Estimates for ideal, clean interfaces

We ran ML-predicted r²SCAN+rVV10 on a cubic LaPb₃(111)/trigonal Nd₂O₂S(0001) junction (remark: this method failed a lab check: work of separation) and found that its work of separation is 0.76 J m⁻².

We ran ML-predicted r²SCAN+rVV10 on a tetragonal Cu₂HgGeS₄(001)/tetragonal In₂S₃(001) junction and found that its work of separation is 0.61 J m⁻².

We ran ML-predicted r²SCAN+rVV10 on a rhombohedral As(0001)/hexagonal LaSeF(0001) junction (remark: this method failed a lab check: work of separation) and found that its work of separation is 0.34 J m⁻².

We ran ML-predicted r²SCAN+rVV10 on a cubic Ag₂O(110)/cubic CdF₂(110) junction and found that its work of separation is 1.07 J m⁻².

When a tetragonal Ti₅Se₄(100)/orthorhombic LaYO₃(100) junction is calculated with ML-predicted r²SCAN+rVV10 (remark: this method failed a lab check: work of separation), the work of separation is 0.84 J m⁻².

When P63/mcm Hf5Al3N(0001) on R-3m SmSI(0001) is calculated with ML-predicted r²SCAN+rVV10 (remark: this method failed a lab check: work of separation), the work of separation is 1 J m⁻².

We ran ML-predicted r²SCAN+rVV10 on Cmc21 Si2N2O(100) on Pnma NdBO3(011) and found that its work of separation is 1.9 J m⁻².

When a L21 Co₂MnGe(111)/A15 Cr₃Si(111) junction is calculated with ML-predicted r²SCAN+rVV10, the work of separation is 5.41 J m⁻².

We ran ML-predicted r²SCAN+rVV10 on a hexagonal YGa₂(10-11)/tetragonal ZnCN₂(110) junction (remark: this method failed a lab check: work of separation) and found that its work of separation is 0.84 J m⁻².

When a tetragonal Ti₃Ge(101)/face-centered cubic Au(111) junction is calculated with ML-predicted r²SCAN+rVV10, the work of separation is 3.44 J m⁻².

We ran ML-predicted r²SCAN+rVV10 on an orthorhombic V₃B₄(110)/hexagonal AlB₂(10-12) junction and found that its work of separation is 3.95 J m⁻².

We ran ML-predicted r²SCAN+rVV10 on P4/nmm AgLaOS(001) on C2/c Ba2ZnO3(001) and found that its work of separation is 1.1 J m⁻².

When an orthorhombic Li₂PdO₂(001)/α-SeO₂(100) junction is calculated with ML-predicted r²SCAN+rVV10, the work of separation is 0.63 J m⁻².

When a fluorite-type PtIn₂(111)/TiAl3-type NbGa₃(101) junction is calculated with ML-predicted r²SCAN+rVV10, the work of separation is 2.07 J m⁻².

We ran ML-predicted r²SCAN+rVV10 on a hexagonal YCu₅(0001)/hexagonal Hf₃Al₃C₅(0001) junction and found that its work of separation is 2.99 J m⁻².

We ran ML-predicted r²SCAN+rVV10 on an orthorhombic BaAg₂(112)/hexagonal Ru(10-10) junction and found that its work of separation is 2.72 J m⁻².